# Estimates from a network trained on simulations (not simulated directly)

Formula	Theory	Remark	Density (d) [g/cm3]
amorphous Sb34Bi33S33	ML-r²SCAN+rVV10	a learned potential made the glass	5.80
amorphous Fe<sub>48</sub>Mo<sub>37</sub>Zr<sub>9</sub>Ta<sub>6</sub> (at.%)	ML-r2SCAN	a learned potential made the glass	9.20
amorphous As<sub>39</sub>Te<sub>48</sub>Se<sub>13</sub> (at.%)	ML-r²SCAN+rVV10	a learned potential made the glass	5.23
amorphous (In<sub>2</sub>O<sub>3</sub>)<sub>0.418</sub>(ZnO)<sub>0.312</sub>(SnO<sub>2</sub>)<sub>0.156</sub>(HfO<sub>2</sub>)<sub>0.113</sub>	ML-r²SCAN+rVV10	a learned potential made the glass	6.90
amorphous P<sub>10</sub>Te<sub>23</sub>Se<sub>67</sub> (at.%)	ML-r²SCAN+rVV10	a learned potential made the glass	4.51
amorphous Sb57Se20Te23	ML-r²SCAN+rVV10	a learned potential made the glass	5.83
amorphous Co<sub>59</sub>Ni<sub>28</sub>Hf<sub>13</sub> (at.%)	ML-r2SCAN	a learned potential made the glass	10.27
amorphous As<sub>16</sub>Te<sub>36</sub>Se<sub>48</sub> (at.%)	ML-r²SCAN+rVV10	a learned potential made the glass	4.96
amorphous Zn50Cd36W14 oxide	ML-r²SCAN+rVV10	a learned potential made the glass	6.48
amorphous (In<sub>2</sub>O<sub>3</sub>)<sub>0.91</sub>(Ta<sub>2</sub>O<sub>5</sub>)<sub>0.09</sub>	ML-r²SCAN+rVV10	a learned potential made the glass	7.07
amorphous Mo<sub>51</sub>Al<sub>6</sub>B<sub>43</sub> (at.%)	ML-r2SCAN	a learned potential made the glass	7.94
amorphous Cu15Ge85	ML-r²SCAN+rVV10	a learned potential made the glass	5.63
amorphous (ZnO)<sub>0.63</sub>(Lu<sub>2</sub>O<sub>3</sub>)<sub>0.281</sub>(In<sub>2</sub>O<sub>3</sub>)<sub>0.089</sub>	ML-r²SCAN+rVV10	a learned potential made the glass	7.56
amorphous (SiO<sub>2</sub>)<sub>0.675</sub>(Li<sub>2</sub>O)<sub>0.265</sub>(Al<sub>2</sub>O<sub>3</sub>)<sub>0.06</sub>	ML-r²SCAN+rVV10	a learned potential made the glass	2.38
amorphous Si<sub>0.78</sub>Te<sub>0.22</sub>O<sub>1.08</sub>N<sub>0.61</sub>	ML-r²SCAN+rVV10	a learned potential made the glass	3.37
amorphous As<sub>21</sub>Sb<sub>30</sub>Te<sub>29</sub>S<sub>20</sub> (at.%)	ML-r²SCAN+rVV10	a learned potential made the glass	5.16
amorphous (ZrO<sub>2</sub>)<sub>0.574</sub>(TiO<sub>2</sub>)<sub>0.362</sub>(La<sub>2</sub>O<sub>3</sub>)<sub>0.064</sub>	ML-r²SCAN+rVV10	a learned potential made the glass	5.14
amorphous Si59B36Zr5 oxynitride with 17% N	ML-r²SCAN+rVV10	a learned potential made the glass	2.34
amorphous Al53Si25B22 oxynitride with 21% N	ML-r²SCAN+rVV10	a learned potential made the glass	2.74
amorphous (HfO<sub>2</sub>)<sub>0.636</sub>(ZrO<sub>2</sub>)<sub>0.293</sub>(TiO<sub>2</sub>)<sub>0.061</sub>(Al<sub>2</sub>O<sub>3</sub>)<sub>0.01</sub>	ML-r²SCAN+rVV10	a learned potential made the glass	7.94
amorphous B52Si28Al20 oxide	ML-r²SCAN+rVV10	a learned potential made the glass	2.10
amorphous Ga79Sn21 oxide	ML-r²SCAN+rVV10	a learned potential made the glass	5.65
amorphous Si60Al32As8 oxide	ML-r²SCAN+rVV10	a learned potential made the glass	2.53
amorphous Ge<sub>32</sub>Si<sub>27</sub>As<sub>41</sub> (at.%)	ML-r²SCAN+rVV10	a learned potential made the glass	4.53